Estimates, from a fitted model

ML-estimated elastic stiffness c_11 [gigapascals]:
LuO10PPb3, 200
Al0.752Sn0.048Co6.32W0.88, 280
ordered NaI0.5Br1.5, 20
Cs2Hf3Mo6O25, 80
Pt0.8Ni0.2, 330
Au0.23Ni0.69As, 180
Ir0.69Rh0.31, 539
Br5Na2Ru, 24
GaAsSe0.05O3.95, 57
Al2Ge3Mn3S12 (Ia-3d, cubic), 100
BaBrCl, 55
Sn0.91Hg0.09, 66
MnTaV, 310
AgBiCl6Rb2, 43
Fe5La3Te12, 69
Ce0.92La0.08 (P6_3/mmc, hexagonal), 29
Al4CoGd2Ge2, 160
Rb2LiBiCl6, 35
InPt (Fm-3m, cubic), 200
La0.75Nd0.25 (P6_3/mmc, hexagonal), 46
Mn2O, 180
PTm, 220
SnTi, 170
Fe2.925Ca0.081Mg0.069Al1.254Nd0.646Si3O12, 260
BiF7Ni2, 120
AlNbTi, 200
In0.08Li0.92F, 100
Zr0.88Al0.4Si0.4Pd6.32, 250
Ca1.03Mn0.714Al0.126Mg0.115Fe0.015C2O6, 190
MoO, 360
Cs2BiAgF6, 73
CdAgCl3, 49